formula; symmetry; system; method; remark; result
glassy 75TiO2·13.1Ta2O5·11.9Y2O3; -; -; ML-r²SCAN; a learned potential made the glass; formation energy per atom -2.92 eV per atom
triclinic Sm4Gd4Bi2O15; P-1; -; ML-r2SCAN0; -; εs 20.2
glassy 34.3PbO·30.9ZrO2·24.3WO3·10.5La2O3; -; -; ML-r2SCAN+rVV10; a learned potential made the glass; dens. 6.77 g/cm3
AlF3; R-3c; O on F's site; ML-r2SCAN with HSE06 band edges; further charges may be stable; transition level ε(0/-) measured from the VBM 5.36 eV
MgS; F-43m; P on S's site; ML-HSE; further charges may be stable; transition level ε(+/0) measured from the VBM 1.27 eV
Sr4Sn2Bi5; P2/m; (001) surface; ML-r²SCAN; -; vacuum work function 3.86 eV
trigonal Sr3Zn15IrN12; P-3; -; ML-r²SCAN; -; bulk modulus B 130 GPa
triclinic Lu4Te5; P-1; (1-10) facet; ML-r²SCAN; -; vacuum work function 3.39 eV
trigonal Nb4Ag2Se2S7; P3m1; -; ML-r2SCAN+rVV10; -; bulk modulus B 58 GPa
monoclinic WO3; P21/c; Ni at an interstitial site, under the most favorable growth conditions for the defect; ML-r2SCAN with HSE06 band edges; further charges may be stable; formation energy with the Fermi level at midgap -1.72 eV
triclinic Ru3Al2Si3; P-1; Ru-site Dy; ML-HSE; "further charges may be stable; 4f levels left out"; transition level ε(0/-) measured from the VBM 0.20 eV
Zn0.1875Mg0.8125Te/CdTe on Zn0.1875Mg0.8125Se0.25Te0.75(001); -; -; ML-HSE06 + SOC; this method failed a lab check; conduction band lineup (second layer measured from the first layer) -0.88 eV